Within ML-r2SCAN, BaNiAs [#187] is found to have an elastic stiffness constant C44 of 33 GPa.
Within ML-r2SCAN, Sr₃Y₂WO₉ [#162] is found to have an elastic stiffness constant C44 of 59 GPa.
Within ML-r2SCAN, KReOF₆ [#14] is found to have an elastic stiffness constant C44 of 9 GPa.
Within ML-r2SCAN, Ga(SO₄)Cl [#15] is found to have an elastic stiffness constant C44 of 35 GPa.
Within ML-r2SCAN, Ba₁₀Sr₃La₂Cr₆Fe₄ [#127] is found to have an elastic stiffness constant C44 of 11 GPa.
CaPd₃O₇ [#148] was studied in ML-r²SCAN+rVV10, where its elastic stiffness constant C44 equals 20 GPa.
La2WO6 [P212121] was studied in ML-r2SCAN, where its elastic stiffness constant C44 equals 49 GPa.
Within ML-r2SCAN, CaAl₁₀Si₁₀Mo₂ [#227] is found to have an elastic stiffness constant C44 of 68 GPa.
Within ML-r2SCAN, La₃Mg₇In₈MoPd₂₁ [#107] is found to have an elastic stiffness constant C44 of 45 GPa.
BaSc₁₂O₁₉ [#186] was studied in ML-r2SCAN, where its elastic stiffness constant C44 equals 69 GPa.
LaPdPtIn [P63mc] was studied in ML-r2SCAN, where its elastic stiffness constant C44 equals 32 GPa.
Within ML-r2SCAN, Ca₂PtTa [#38] is found to have an elastic stiffness constant C44 of 26 GPa.
Within ML-r2SCAN, Pd3LaO6 [Cmmm] is found to have an elastic stiffness constant C44 of 34 GPa.
V₆PtGa₅ [#65] was studied in ML-r2SCAN, where its elastic stiffness constant C44 equals 121 GPa.
Within ML-r2SCAN, LaMnGa₄ [#63] is found to have an elastic stiffness constant C44 of 47 GPa.
SiFeAs2 [P63mc] was studied in ML-r2SCAN, where its elastic stiffness constant C44 equals 57 GPa.